beta-calcium, dilute limit of Mn doping
functional: ML-r2SCAN
solution energy relative to the elemental solute: 0.7 eV

amorphous Zn18.6Ge16.6Sn4.3O60.5
functional: ML-r2SCAN+rVV10
remark: a learned potential made the glass
formation energy: -1.7 eV per atom

tetragonal intermetallic La2Pd2Cu (P4/mbm)
functional: ML-r2SCAN
B0: 77 GPa

amorphous Si–Y–Al–O–N (23.4 at.% Si, 11.1 at.% Y, 3.8 at.% Al, 46.9 at.% O and 14.8 at.% N)
functional: an ML model of a learned potential
mass density: 3.4 g/cc

orthorhombic LaYO3(100)/tetragonal K2HgO2(110)
functional: ML-r2SCAN+rVV10 with HSE06 band edges
valence band step from the substrate to the film: 0.2 eV

GeSe2 (P21/c), Sb on Ge's site
functional: ML-r2SCAN+rVV10 with HSE06 band edges
remark: further charges may be stable
(0/+) level relative to the valence band maximum: 1.1 eV

crystalline Mo3AlC4 on Al2O3, with 4.5 interfacial O atoms per nm²
functional: ML-r2SCAN
remark: a learned potential made the glass
work of adhesion Wad for rigid separation: 2.3 J/m^2

Sn(100)–corundum-structured Ga2O3(0001) interface
functional: ML-r2SCAN+rVV10 with HSE06 band edges
n-type Schottky barrier: 1.4 eV

monoclinic B2S2O9 (C2)
functional: ML-r2SCAN+U, with HSE06's ε∞
static dielectric constant κ: 4.8

orthorhombic intermetallic Zn5Ga(011) (Amm2)
functional: ML-r2SCAN
surface energy: 0.6 J/m^2

tetragonal dysprosium nickel antimonide (Dy2NiSb4) (P-4m2), neutral dysprosium vacancy, Dy-rich
functional: ML-r2SCAN
defect formation enthalpy ΔHf: 4.7 eV

amorphous Ge61Sb18Te21
functional: ML-r2SCAN+rVV10
remark: a learned potential made the glass
mass density: 5.5 g/cc

Au(001)–Ca-ended CaSnO3(010) interface
functional: ML-r2SCAN+rVV10 with HSE06 band edges
n-type Schottky barrier: 1.5 eV

Sr6Y23 (Fm-3m), (100) surface
functional: ML-RPBE
energy of hydrogen adsorption with the revised Perdew–Burke–Ernzerhof (RPBE) functional: -0.9 eV

monoclinic scandium hafnium phosphide (ScHf3P4) (P2/c)
functional: ML-r2SCAN
enthalpy of formation: -1.5 eV per atom

cubic MgPd(110)/monoclinic As2Te3(100) interface
functional: ML-r2SCAN+rVV10 with HSE06 band edges
remark: this method failed a lab check
n-type Schottky barrier: 0.1 eV

Fe3As (Pm-3m)
functional: ML-r2SCAN
remark: without LO-TO splitting
ω_max(Γ): 281 cm-1

rhombohedral intermetallic Mn8Pd3Zn3 (R3)
functional: ML-r2SCAN+rVV10
enthalpy of formation: -0.2 eV per atom

orthorhombic Ca3GeSe3S (Pmn21)
functional: an ML model of an optimally tuned hybrid with spin-orbit coupling
estimated E_gap: 1.6 eV

orthorhombic Ni2CoY2Na2O8 (Pna21)
functional: ML-r2SCAN+U
effective mass of a hole (m*h): 1.4 m_e

tetragonal scandium nickel borocarbide (ScNi2B2C) (I4/mmm)
functional: ML-r2SCAN
B0: 211 GPa

junction between SrHfO3 and AgNbO3 (substrate: BaTiO3(001))
functional: an ML model of a dielectric-dependent hybrid + spin-orbit coupling
remark: this method failed a lab check
conduction band step from the first layer to the second layer: -2.9 eV

orthorhombic PdCoNa2KSe4 (Pnnm)
functional: ML-r2SCAN
effective mass of a hole (m*h): 2.8 m_e

triclinic radium chromium oxide (Ra3CrO6) (P1)
functional: ML-r2SCAN
enthalpy of formation: -2.5 eV per atom

tetragonal Ca4Sr8Sb3AsCl12 (P4/mmm)
functional: ML-r2SCAN+rVV10
average electron effective mass: 0.5 m_e

β-Al0.5In0.5GaO3/β-Al0.75Ga1.25O3 on β-Al0.75Ga1.25O3(001)
functional: an ML model of a dielectric-dependent hybrid + spin-orbit coupling
remark: this method failed a lab check
valence band step from the second layer to the first layer: 0.4 eV

ML ZrSe2/Hf(0001) interface
functional: ML-r2SCAN+rVV10
work of adhesion W_adh for rigid separation: 2.4 J/m^2

cubic AuZn(110)/tetragonal SnO(001) interface
functional: ML-r2SCAN+rVV10 with HSE06 band edges
remark: this method failed a lab check
n-type Schottky barrier: -0.2 eV

Na2CeCuF8 (P-1), F vacancy
functional: ML-r2SCAN with HSE06 band edges
remark: further charges may be stable
(0/+) level relative to the valence band maximum: 2.5 eV

cubic cadmium sulphide (CdS) (F-43m), phosphorus substituting for sulfur
functional: ML-r2SCAN with HSE06 band edges
remark: further charges may be stable
(-/0) level relative to the valence band maximum: 1.0 eV

KTaB2O6 (Pmn21)
functional: ML-HSE06
high-frequency dielectric constant: 2.9

cubic intermetallic MoIr(111) (Pm-3m)
functional: ML-PBEsol
WF: 4.8 eV